# Machine-learning estimates for known or invented materials

ML-r²SCAN+rVV10 predicts that Ba₄NiCu intermetallic (#10) has a cohesive energy Ec of 2.93 eV per atom.

ML-DFT-r2SCAN gives Sc₂MoN₄ (scandium molybdenum nitride) (#13) a cohesive energy Ec of 6.00 eV per atom.

ML-r²SCAN+rVV10 predicts that KMoAsS (Pm) has a cohesive energy Ec of 4.04 eV per atom.

ML-DFT-r2SCAN predicts that CaAl2TeS6 (C2/c) has a cohesive energy Ec of 4.00 eV per atom.

ML-r²SCAN+rVV10 gives La4CoN (C2/m) a cohesive energy Ec of 4.95 eV per atom.

ML-DFT-r2SCAN gives SrRu₂O₅ (strontium ruthenium oxide) (#15) a cohesive energy Ec of 5.26 eV per atom.

ML-r²SCAN+rVV10 predicts that RbTlSn₂Br₆ (rubidium thallium tin bromide) (#146) has a cohesive energy Ec of 2.95 eV per atom.

ML-DFT-r2SCAN gives Na₄IrS₄ (sodium iridium sulfide) (#8) a cohesive energy Ec of 3.48 eV per atom.

ML-DFT-r2SCAN gives Ba₂Ir₃RuO₁₀ (barium iridium ruthenium oxide) (#55) a cohesive energy Ec of 5.29 eV per atom.

ML-r²SCAN+rVV10 predicts that CaSn₇Te₄Pt₂S₂ (#10) has a cohesive energy Ec of 3.97 eV per atom.

ML-DFT-r2SCAN gives RbSr₂GdSn₁₂O₁₆ (#143) a cohesive energy Ec of 4.68 eV per atom.

ML-DFT-r2SCAN gives NiPd2Pb (I4/mmm) a cohesive energy Ec of 3.98 eV per atom.

ML-DFT-r2SCAN gives Y8Sn5P (I-4) a cohesive energy Ec of 4.73 eV per atom.

ML-DFT-r2SCAN gives MgGa₂O₅ (magnesium gallium oxide) (#63) a cohesive energy Ec of 4.64 eV per atom.

ML-DFT-r2SCAN gives RuMgIr₂Pt₂ intermetallic (#10) a cohesive energy Ec of 5.86 eV per atom.

ML-DFT-r2SCAN gives Si2ReO6 (P-31m) a cohesive energy Ec of 6.18 eV per atom.

ML-DFT-r2SCAN predicts that Y₂Pd₄Al₅ intermetallic (#69) has a cohesive energy Ec of 4.72 eV per atom.

ML-r²SCAN+rVV10 gives MnHg2 (Cmmm) a cohesive energy Ec of 1.71 eV per atom.

ML-DFT-r2SCAN predicts that Zr₃Ta₂Ag₇ intermetallic (#166) has a cohesive energy Ec of 4.35 eV per atom.

ML-DFT-r2SCAN predicts that Mg2PBrO3 (I4/mmm) has a cohesive energy Ec of 4.62 eV per atom.

ML-r²SCAN+rVV10 gives CsTaPS₆ (#14) a cohesive energy Ec of 4.36 eV per atom.

ML-DFT-r2SCAN gives La3Ba2Ga9 (Immm) a cohesive energy Ec of 3.57 eV per atom.

ML-r²SCAN+rVV10 gives AgAuNa₂Se₄ (silver gold sodium selenide) (#121) a cohesive energy Ec of 2.95 eV per atom.

ML-DFT-r2SCAN predicts that Mg₄Rh intermetallic (#87) has a cohesive energy Ec of 2.69 eV per atom.